Properties predicted by machine learning for possibly hypothetical materials

BaTi2Zn2GeO9 (space group P4/nmm)
functional: ML-DFT-r2SCAN
estimated bandgap: 2.9 eV

TiMn2C3 (space group No. 12)
functional: ML-DFT-r2SCAN
estimated bandgap: 0.0 eV

Al2RuNb4 (space group No. 2)
functional: ML-r²SCAN+rVV10
estimated bandgap: 0.0 eV

TiMn4Cr9Te26 (space group No. 109)
functional: ML-r²SCAN+rVV10
estimated bandgap: 0.0 eV